Surrogate-model predictions

1. monoclinic ZrO2 (space group P21/c), Ni substituting for Zr as a nearest neighbour of Sr occupying one Zr site: surrogate HSE06 binding energy (positive if they attract) (between neutral defects) 1.22 eV
2. cubic GaP, single Hf atom replacing Ga as a nearest neighbour of Lu substituting for Ga: ML-estimated HSE06 binding energy with the Fermi level at mid-gap 0.04 eV
3. wurtzite GaN, B on Ga's site next to Hf on Ga's site: surrogate HSE06 fixed-charge binding energy for B_Ga(0) + Hf_Ga(+1) → B_Ga–Hf_Ga(+1) 0.16 eV
4. CuAu-I ordered InGaAs2 (space group P-4m2), one Zr atom in place of a host Ga atom paired with P occupying one In site at nearest-neighbour distance, an ordered alloy: estimated HSE06 binding energy (positive if they attract) (P_In(0) + Zr_Ga(+1) → P_In–Zr_Ga(+1)) 0.36 eV
5. C (space group Fd-3m), Au on C's site next to interstitial Cu: estimated HSE06 binding energy of the -2 complex 3.69 eV
6. zinc-blende GaSb, F on the Sb sublattice as a nearest neighbour of a single Ca atom replacing Ga: ML-predicted HSE06 defect-pair binding energy for Ca_Ga(-1) + F_Sb(0) → Ca_Ga–F_Sb(-1) 1.31 eV
7. zincite (ZnO), single Hf atom replacing Zn paired with one Zr atom in place of a host Zn atom at nearest-neighbour distance: estimated HSE06 pair binding energy (Hf_Zn(+2) + Zr_Zn(+2) → Hf_Zn–Zr_Zn(+4)) -1.67 eV
8. tetragonal SrTiO3, Na on the Sr sublattice directly beside a single Mn atom replacing Ti: surrogate HSE06 equilibrium binding energy at the conduction band's bottom -0.2 eV
9. β-Ga2O3 (space group C2/m), C on the Ga sublattice adjacent to the O monovacancy: ML-estimated HSE06 equilibrium binding energy at mid-gap 0.85 eV
10. fluorite CaF2, As_F substitution next to substitutional lanthanum on the calcium sublattice: ML-estimated HSE06 stabilization energy of the pair in As_F(+3) + La_Ca(+1) → As_F–La_Ca(+4) -1 eV
11. 4H-SiC, nearest-neighbor pair of a Zn_Si substitution and sulfur in place of one carbon atom: estimated HSE06 energy released by the reaction S_C(+2) + Zn_Si(-1) → S_C–Zn_Si(+1) 1.86 eV
12. HfZrO4 (space group Pc), substitutional Al on the Hf sublattice next to P in place of one Hf atom, an ordered alloy: surrogate HSE06 energy gain upon Al_Hf(-1) + P_Hf(-1) → Al_Hf–P_Hf(-2) 0.33 eV
13. monoclinic HfO2, B at a site normally held by Hf adjacent to Be substituting for Hf: ML-estimated HSE06 fixed-charge binding energy for B_Hf(-1) + Be_Hf(-2) → B_Hf–Be_Hf(-3) 0.2 eV
14. bulk 2H-WSe2, In_W substitutional defect and the Ni interstitial on neighbouring sites: ML-predicted HSE06 binding energy associated with In_W(-1) + Ni_i(+1) → In_W–Ni_i(0) 0.64 eV
15. cuprite Cu2O, nearest-neighbour configuration of Si on the Cu sublattice and P substituting for O: estimated HSE06 defect-pair binding energy for P_O(-1) + Si_Cu(+1) → P_O–Si_Cu(0) 1.09 eV
16. quartz (SiO2) (space group P3221), C atom occupying a Si site next to a Nb atom occupying a Si site: surrogate HSE06 binding energy of the +1 complex 0.64 eV
17. rutile TiO2, vacant O site adjacent to Fe occupying one Ti site: estimated HSE06 defect-pair binding energy for Fe_Ti(0) + v_O(+2) → Fe_Ti–v_O(+2) 0.32 eV
18. InGaZnO4 (space group P2/m), 1NN complex of Se on the O sublattice with an extra N atom between lattice sites, an ordered alloy: surrogate HSE06 charge-neutral pair binding energy -0.21 eV
19. h-BN (space group P63/mmc), Cl on N's site next to Nb on B's site: ML-predicted HSE06 binding energy (positive if they attract) (Cl_N(+1) + Nb_B(0) → Cl_N–Nb_B(+1)) 2.63 eV
20. sinoite (Si2N2O), complex of Te substituting for N and O occupying one N site at nearest-neighbour separation: ML-estimated HSE06 neutral-state association energy 2.63 eV
21. zinc-blende GaAs, 1NN complex of the V_As defect with Ca occupying one Ga site: surrogate HSE06 binding energy for Ca_Ga(-1) + v_As(+1) → Ca_Ga–v_As(0) 1.2 eV
22. zinc-blende ZnTe, complex of Mg substituting for Zn and an Y_Zn substitution: ML-HSE06 binding energy of the complex formed via Mg_Zn(0) + Y_Zn(-1) → Mg_Zn–Y_Zn(-1) 0.06 eV
23. cubic Sc2O3, Na on Sc's site next to interstitial F: ML-estimated HSE06 energy released by the reaction Na_Sc(-1) + F_i(0) → Na_Sc–F_i(-1) 1.54 eV
24. theta-Al2O3, complex of cadmium replacing an aluminum atom and lithium in place of one aluminum atom: ML-predicted HSE06 complex binding energy, Cd_Al(-1) + Li_Al(-1) → Cd_Al–Li_Al(-2) -0.13 eV